{"formula": "manganese tetraborate", "sg": "P-1, triclinic", "xc": "ML-r2SCAN+U", "remark": "without LO-TO splitting", "top zone-centre optical mode [cm-1]": 1291}
{"formula": "ScZr2GaC", "sg": "P4/mmm, tetragonal", "case": "(111) slab", "xc": "ML-r2SCAN", "surface formation energy [J/m²]": 2.1}
{"formula": "Sr4PNS", "sg": "Cmcm, orthorhombic", "case": "(001) slab, from the bulk band edges", "xc": "ML-r2SCAN", "E_vac − E_VBM [eV]": 2.3}
{"formula": "Sc7Al4CdCuSb4S6", "sg": "Amm2", "xc": "ML-GW (G₀W₀@HSE06)", "estimated electronic band gap [eV]": 0.4}